crystal & symmetry & system & theory & frequency at which the normalised accumulated lattice thermal conductivity reaches 50% [1/cm] \\
\hline
O$_6$SbSnTl & P4$_2$nm & at 300 K & ML-r2SCAN+U & 66.5 \\
Al$_2$Ca$_3$P$_4$ & Pnnm & at 300 K & ML-r2SCAN+rVV10 & 75.9 \\
yttrium tantalate & P2/c & at 300 K & ML-r2SCAN & 73.0 \\
BeF$_3$Rb & P2$_1$2$_1$2$_1$ & at 300 K & ML-r2SCAN & 68.2 \\
O$_{14}$P$_4$SrTc$_2$ & P-1 & at 300 K & ML-r2SCAN+U & 67.5 \\
PdSbPO6 & P-31c & at 300 K & ML-r2SCAN+U & 68.3 \\
SrZn4S4Se & Imm2 & at 300 K & ML-r2SCAN+rVV10 & 47.4 \\
Cl$_8$CsH$_2$Ru & C2/m & at 300 K & ML-r2SCAN+rVV10 & 32.7 \\
Ba$_2$CuO$_8$P$_2$ & C2/m & at 300 K & ML-r2SCAN & 49.1 \\
BrCeS & P-1 & at 300 K & ML-r2SCAN+rVV10 & 38.5 \\
AgInSe$_4$Si & I-4 & at 300 K & ML-r2SCAN & 23.5 \\
FrAuThTe$_{3}$ & Cmcm, no. 63 & at T = 300 K & ML-r2SCAN+rVV10 & 23.3 \\
N$_4$Na$_6$W & P4$_2$/nmc & at 300 K & ML-r2SCAN & 55.8 \\
NiO$_3$W & P-1 & at 300 K & ML-r2SCAN+U & 61.7 \\
NbCu3Po4 & P-43m & at 300 K & ML-r2SCAN & 26.8 \\
Be7P14RhS30 & P3 & at 300 K & ML-r2SCAN & 39.9 \\